Estimates, from a fitted model

For each compound: ML-estimated forbidden gap [eV]; ML-estimated hardness [GPa]
In$_{2}$S$_{2}$Te | 1.98 1.72
BaZn$_{0.95}$Hg$_{0.05}$GeSe$_{4}$ (#40) | 2.56 2.24
Zn$_{5}$GeS$_{5}$ (#12) | 2.72 2.94
Sn$_{0.05}$Pb$_{2.95}$Br$_{8}$ | 2.62 0.388
Sr$_{1.6}$Eu$_{0.4}$GeO$_{4}$ | 3.09 5.9
Ag2Rh2SiSe6 | 1.01 2.44
Sr$_{8.007}$Ge$_{2.043}$Bi$_{7.919}$Sb$_{0.03}$Se$_{24}$ | 0.70 1.24
K$_{3}$Ta$_{2}$Ag$_{3}$O$_{8}$ | 3.04 3.45
EuAl$_{2}$Te$_{4}$ | 1.87 1.70
In$_{2}$B(NO$_{4}$)$_{3}$ | 4.29 1.63
Zn$_{0.05}$Ga$_{0.9}$Sb$_{0.95}$Te$_{0.1}$ | 0.76 4.02
BaFeSO | 1.20 3.17
Br$_{7}$Cd$_{2}$Cs$_{3}$ | 3.98 0.497
Si$_{0.5}$Fe$_{2}$Ge$_{0.5}$O$_{4}$ | 2.81 7.0
V0.62Mo0.38O2 | 0.50 10.7
Si4Cu3H6O14 | 3.83 6.1
ZnS$_{0.43}$O$_{0.57}$ | 2.95 3.43
WS0.2Se1.8 | 1.66 4.51
Ba0.05Cd4Co0.95Te5 | 1.32 1.17
SrCsCO$_{3}$F | 6.36 2.49
Hg0.08Cd2.92STe2 | 1.38 0.91
PdNF | 1.69 4.23
Lu$_{12}$SiI$_{9}$Cl$_{3}$O$_{14}$ | 4.62 3.54
Fe$_{0.2}$Ni$_{0.8}$O | 3.43 6.1